Surrogate-model predictions

film of Pd(111) (Fm-3m) on Ta4N5(100) (I4/m) | estimated r2SCAN+rVV10 | ideal work of separation: 3.39 J/m^2
film of Lu2O3(110) (Ia-3) on Ba2CaWO6(112) (I4/m) | estimated r2SCAN+rVV10 | ideal work of separation: 1.42 J/m^2
film of NiAs(10-11) (P63/mmc) on FeP2(101) (Pnnm) | estimated r2SCAN+rVV10 (remark: this method failed a lab check: work of separation) | ideal work of separation: 2.57 J/m^2
film of Cu(110) (Fm-3m) on Ti9Se2(100) (Pbam) | estimated r2SCAN+rVV10 | ideal work of separation: 3.76 J/m^2
C2/m MgV2O6(001) on Pmmm KAuO2(001) | estimated r2SCAN+rVV10 | ideal work of separation: 0.33 J/m^2
film of Sr3P2O8(0001) (R-3m) on In2Si2O7(010) (C2/m) | estimated r2SCAN+rVV10 | ideal work of separation: 1.32 J/m^2
film of Nb3Pt(110) (Pm-3n) on ZrO2(110) (Fm-3m) | estimated r2SCAN+rVV10 (remark: this method failed a lab check: work of separation) | ideal work of separation: 2.85 J/m^2
film of Na(100) (Im-3m) on LaPd3(100) (Pm-3m) | estimated r2SCAN+rVV10 | ideal work of separation: 1.76 J/m^2
film of BaMoO3(100) (Pm-3m) on LaPd3(110) (Pm-3m) | estimated r2SCAN+rVV10 | ideal work of separation: 2.17 J/m^2
film of In(001) (I4/mmm) on VB2(10-12) (P6/mmm) | estimated r2SCAN+rVV10 | ideal work of separation: 2.47 J/m^2
film of HgF2(100) (Fm-3m) on CaO(100) (Fm-3m) | estimated r2SCAN+rVV10 | ideal work of separation: 1.39 J/m^2
Be(0001)–SiO2(0001) (quartz type) interface | estimated r2SCAN+rVV10 (remark: this method failed a lab check: a work of adhesion's change between two substrates) | ideal work of separation: 0.15 J/m^2